Estimated by a model fitted to DFT

{"compound": "bulk 2H-WSe2", "system": "Cl_i defect immediately neighbouring Si substituting for W", "method": "ML-HSE06", "binding energy with pair and constituents neutral [eV]": 1.69}
{"compound": "monoclinic HfO2", "space_group": "P21/c", "system": "complex of a vacant O site and substitutional Se on the O site at nearest-neighbour separation", "method": "estimated HSE06", "remark": "shallow levels aren't counted", "transition level below conduction band (-1/-2) [eV]": 0.29}
{"compound": "wurtzite GaN", "space_group": "P63mc", "system": "1NN complex of a vacancy on the Ga sublattice with the Li-on-Ga substitution", "method": "ML-estimated HSE06", "remark": "shallow levels aren't counted", "thermodynamic -3/-4 level above the valence band [eV]": 2.61}
{"compound": "zinc-blende GaSb", "system": "nearest-neighbour configuration of Si substituting for Sb and one In atom in place of a host Ga atom", "method": "estimated HSE06", "binding energy for In_Ga(0) + Si_Sb(-1) → In_Ga–Si_Sb(-1) [eV]": 0.04}